# ML estimates for known or invented materials (not first-principles results)

| crystal | space group | system | theory | remark | result |
|---|---|---|---|---|---|
| ZrPdMnO₆ | P1 | - | ML-DFT-HSE06 | - | energy of formation -1.81 eV per atom |
| I-42d ZnSiAs2(110) on Pa-3 SrN2O6(110) | - | - | ML-r²SCAN+rVV10 with HSE06 band edges | - | valence offset (film less substrate) 4.71 eV |
| orthorhombic perovskite-structured LaScO₃(001) with a Fe(110) overlayer | - | - | ML-r²SCAN+rVV10 | this method failed a lab check | work of separation 1.84 J/m² |
| Si-P-O glass (cation ratio Si:P = 60:40) | - | - | ML-r²SCAN+rVV10 | a learned potential made the glass | formation energy -2.66 eV/atom |
| Zn₄LaCa₂Si₄ | Immm | neutral Si-site vacancy, Si-rich | ML-DFT-r2SCAN | - | defect formation energy 1.48 eV |
| Bi₄Pt₃PdBa₂ | P-4m2 | - | ML-DFT-HSE06 | - | estimated band gap 0.00 eV |
| CuSi | Pnma | - | ML-DFT-r2SCAN | - | bulk modulus 126 GPa |
| RuTlKO₄ | P1 | - | ML-DFT-HSE06 | - | energy of formation -1.07 eV per atom |
| Co₆TaSc | Fm-3m | - | ML-DFT-r2SCAN | - | plasma frequency 3.83 eV |
| Fe₃CrSi₂ | C2/m | (1 1 -2) surface | ML-DFT-r2SCAN | - | work function 4.68 eV |
| Os₃Hf/a-HfO₂, with 4.5 interfacial O atoms per nm² | - | - | ML-DFT-r2SCAN | a learned potential made the glass; this method failed a lab check | effective work function 4.34 eV |
| InFeCo₂ | Fm-3m | (1 1 1) surface | ML-RPBE | - | adsorption energy of C by RPBE 1.74 eV |
| O₇Bi₃ | P6₃mc | (10-10) surface | ML-r²SCAN+rVV10 | - | work function 6.01 eV |
| InZr on amorphous SiO2 | - | - | ML-DFT-r2SCAN | a learned potential made the glass; this method failed a lab check | effective work function 4.04 eV |
| Pt₂MnNi₂Mo | P4mm | neutral Mo-site vacancy, Mo-rich | ML-DFT-r2SCAN | - | defect formation energy 1.70 eV |
| FeK₄Te₃ | Cmc2₁ | neutral Te-site vacancy, Te-rich | ML-DFT-r2SCAN | - | defect formation energy 3.52 eV |
| BaTe₃(101) on top of CuAlS₂(110) | - | - | ML-r²SCAN+rVV10 with HSE06 band edges | - | valence offset (film less substrate) 0.25 eV |
| Ga₂Ag₂Cs₂S₅ | I-4 | (0 0 1) surface | ML-r²SCAN+rVV10 | - | ionization potential 3.25 eV |
| SiCu/a-HfO₂ | - | - | ML-DFT-r2SCAN | a learned potential made the glass | unrelaxed work of separation 1.60 J/m² |
| HoTl(110)/PbS(111) interface | - | - | ML-r²SCAN+rVV10 | this method failed a lab check | work of separation 1.47 J/m² |
| C₇H₃Br₂NO | P-1 | (1 0 1) surface, from the bulk band edges | ML-DFT-HSE06 | - | ionization potential 6.35 eV |
| SrCl₂(111) on top of BaSnF₆(10-10) | - | - | ML-r²SCAN+rVV10 with HSE06 band edges | - | valence offset (film less substrate) 3.37 eV |
| InPt₆Ba₂P | R-3m | - | ML-DFT-r2SCAN | - | energy of formation -0.79 eV per atom |
| Gd₃Ca₆Cs₃Se₁₇ | P2₁3 | - | ML-r²SCAN+rVV10 | - | shear modulus 16.8 GPa |
| interface of SrTi₀.₇₅Ge₀.₂₅O₃ with K₀.₅Na₀.₅TaO₃ (substrate: LSAT(001)) | - | - | an ML model of a dielectric-dependent hybrid with spin–orbit coupling | this method failed a lab check | electron barrier from the first layer into the second -0.02 eV |
| ordered Ga₀.₅Al₀.₅P | P-3m1 | P self-interstitial | ML-r²SCAN with HSE06 band edges | further charges may be stable | transition level above valence band (+1/0) 0.75 eV |
| PtZrHf₂ | P4/mmm | Zr/Pt site exchange, charge: 0 | ML-DFT-r2SCAN | - | energy to exchange two nearby atoms 1.31 eV |
| CdTe(110) contacted by Sc₂Pt | - | - | ML-r²SCAN with HSE06 band edges | this method failed a lab check | electron barrier -0.12 eV |
| Al4Fe3Co2Pt6 | P2/m | - | ML-DFT-r2SCAN | - | plasma frequency 4.36 eV |
| Al with Hf in solid solution (450 K) | - | - | ML-DFT-r2SCAN | - | free energy of segregation to grain boundaries -0.34 eV |
| ordered GeSe₀.₇₅S₀.₂₅ | Pmn2₁ | Ge-site Ag | an ML model of the study of a defect (r²SCAN, against HSE06's band edges) | further charges may be stable | defect's formation energy in mid-gap, under the growth that favours it -0.25 eV |
| Pm-3m LaCd(100) on F-43m CdTe(110) | - | - | ML-r²SCAN+rVV10 with HSE06 band edges | this method failed a lab check | electron barrier 0.06 eV |